Neither calculated nor measured, every value below is a machine-learned model's estimate of what the named method would find. Some random noise has been added.

For a system consisting of a vacant site bordered by three Be and one Sb in substitutional positions in diamond cubic Si (Fd-3m, no. 227), the estimated HSE cluster binding energy (isolated neutral vacancy and dopants minus the neutral cluster) is 6.55 eV.
Estimated r²SCAN+rVV10 relaxed interfacial work of separation for Ag (111) on TiN (110) (rock salt structure) with an amount of H equivalent to 0.55 ML trapped beneath the film (remark: this method has passed no lab check, and failed one on pairs that react): 1.31 J/m2.
Our estimated HSE estimate of the association energy for neutral defects (positive = bound) for a niobium–platinum defect pair ($\mathrm{Nb_{Si}}$–$\mathrm{Pt_{Si}}$) in Si is about 2.0 eV.
In estimated r²SCAN, the segregation energy (best interface site versus semiconductor bulk, negative values favour pile-up) associated with an interface between a-Tb₂O₃ and Si (100) containing the Co interstitial (remark: an idealized interface; a learned potential made the glass) is -1.0 eV.
The predicted binding energy of the complex for neutral pair from neutral constituents (positive means attraction) for an Ag–N defect pair (Ag_i–N_i) in Ge, using estimated HSE, is about 1.2 eV.
What does estimated HSE give for the trapping energy (energy released when the neutral cluster binds one more neutral interstitial) of the vanadium interstitial attached to a vacancy with one Zn on neighbouring lattice sites in α-Ge? 2.75 eV.
In this work, the E$_{b}$ (neutral defects, positive if bound) for the Pt$_{\mathrm{i}}$-Cd$_{\mathrm{In}}$ associate in InGaZnO$_{4}$ (P2/m, chemically ordered alloy) at the estimated HSE level is about 3.09 eV.
According to estimated r²SCAN, the relaxed work of separation (impurity left on the energetically preferred surface) for Bi (0001) deposited over 7.0e14 atoms/cm² of N on NbO (110) (niobium monoxide structure) (remark: not checked against measurements) equals 0.3 J/m2.
The estimated HSE number for the binding energy (positive if they attract) (between neutral defects) of an indium–hafnium defect pair (In_Si–Hf_Si) in zinc-blende SiGe (ordered alloy structure) is 0.65 eV.
Using estimated HSE, we find that the E_b for neutral pair from neutral constituents (energy cost of separating the pair) for the Cl–H complex (Cl(i)–H(O)) in rhombohedral perovskite AlLaO3 is 3.8 eV.
Turning to an interface between Ir₂Si and Ge (111) containing a single C interstitial (remark: an idealized interface), the estimated r²SCAN segregation energy (final minus initial energy as the dopant leaves the semiconductor interior for the best interface site) amounts to -1.61 eV.
As for Na at an interstitial site at an interface site in the TiAl/SiGe (110) stack (remark: an idealized interface), the energy of segregation (dopant at the optimal interface site minus dopant in the semiconductor) with estimated r²SCAN comes out at -1.5 eV.
In the case of In (101) on La-terminated La₂SiO₅ (010) (X1 oxyorthosilicate structure) with 10.5 atoms of C per square nanometre between them (remark: this method failed a lab check: a work of adhesion's change between two substrates), the impurity-modified work of separation from estimated r²SCAN+rVV10 is 0.2 J/m2.
Using estimated HSE, we find that the binding energy (positive if they attract) (between neutral defects) for a Be dopant on a Ti site neighboring a Zr dopant on a Ti site in anatase (titanium dioxide) is 0.4 eV.
Our estimated r²SCAN estimate of the segregation energy (energy change on moving the dopant from inside the semiconductor to its most stable interface site) for B at an interstitial site at the buried interface of a-TiZrO₄-covered Ge (100) (remark: an idealized interface; a learned potential made the glass) is -3.1 eV.
Method: estimated r²SCAN+rVV10; property: relaxed adhesion energy (work per area to split the interface, minimized over which surface keeps the impurity); structure: a layer of Nb (110) on a substrate of MgO (001) (rock salt structure) with B at 11.4 atoms per nm² sandwiched between them (remark: this method failed a lab check: a work of adhesion's change between two substrates); value: 1.20 J/m2.
